# Surrogate-model predictions for possibly hypothetical materials (not calculations)

Nb2V2AsSe8 (F-43m, cubic); ML-r2SCAN; estimated VBM–CBM gap 0.00 eV
cubic CdS(100)/BiGaO3(100) heterojunction, lattice match 2; ML-r2SCAN+rVV10 with HSE06 band edges; valence band offset (CdS relative to BiGaO3) 0.58 eV